- amorphous Si51Al39Y10 oxynitride with 5% N: ML-r2SCAN (remark: a learned potential made the glass) predicted gap with tail states 4.08 eV